# Neural-network predictions for materials that may not exist (not calculations)

With an ML model of the study of a defect (r2SCAN, against HSE06's band edges), we obtain for the Cuᵢ defect in Bi₂Si₂O₇ (space group C2/m) (remark: further charges may be stable) a formation energy of the defect with the Fermi level at mid-gap, under growth conditions that favour it of 1.15 eV.

Calculations on the Hᵢ defect in TlPaWO₆ (space group Pc) (in the growth that favours it most) with ML-r2SCAN with HSE06 band edges (remark: further charges may be stable) yield a formation energy (E_F = E_g/2) of 0.11 eV.